CoNP2 (space group Pmn21) by ML-r2SCAN -> shear modulus 134 GPa
RaB2S4 (space group No. 9) by ML-r2SCAN -> shear modulus 15.0 GPa
CaPuBr4 (space group No. 12) by ML-r2SCAN+rVV10 -> shear modulus 8.8 GPa
GdThN2 (space group No. 166) by ML-r2SCAN -> shear modulus 102 GPa